formula, symmetry, functional, remark, result
PrCs2SbO5, "Pccn, #56", ML-PBEsol, -, static dielectric constant 14.5
CuZn(110) on MgAl2O4(001) (spinel structure), -, ML-r2SCAN+rVV10, this method failed a lab check, work of separation 0.58 J/m²
K2GeO3, "Cmcm, #63", ML-r2SCAN, -, bulk modulus 54 GPa
RhTa17Li18O36, "P3m1, #156", ML-r2SCAN, -, bulk modulus 172 GPa